Surrogate-model predictions for known or invented materials (not first-principles results)

## In2Si2O7(010) on LaSeF(10-10)
ML-r2SCAN+rVV10 with HSE06 band edges results
valence band offset Ev(In2Si2O7) − Ev(LaSeF): -2.22 eV

## NdScO3(001) on rhombohedral Al2O3(01-12)
ML-r2SCAN+rVV10 with HSE06 band edges results
remark: 4f levels left out
valence band offset Ev(NdScO3) − Ev(Al2O3): 0.40 eV